Surrogate-model predictions

Task: estimate the ML-r2SCAN+rVV10 result for the Cu2SiS3(010)/SrZn2As2(0001) interface.
Answer: work of separation W_sep 0.6 J m-2

Task: estimate the ML-r2SCAN+rVV10 result for the BaNb4O6(001)/CaCN2(01-12) interface (remark: this method failed a lab check: work of separation).
Answer: work of separation W_sep 0.9 J m-2